Estimates, from a fitted model

Columns: ML-estimated θ_D [K]; ML-estimated modulus of rigidity [gigapascals]; ML-estimated highest phonon frequency [cm^-1]; ML-estimated thermal conductivity [W/m·K]
Cd₂Ge, 231 25.9 144 12.1
Na₂Cr₃As₃, 246 24.1 307 4.31
GdCu₂B₂, 385 69 642 26.6
Os₃Ru₁₂N₂O₁₂, 399 86 732 10.0
MgPd1.25Sb0.6In0.4, 257 36.4 255 37.0
SrCrFeP₂, 350 45.5 389 4.00
TbSiPd₂ (Pnma), 281 49.4 320 10.4
TaTe₀.₅₆Se₁.₄₄, 174 25.3 268 5.3